## cubic C(100)/trigonal Se(101̄0) stack
ML-r2SCAN+rVV10 results
remark: this method failed a lab check
work of separation: 2.35 J/m²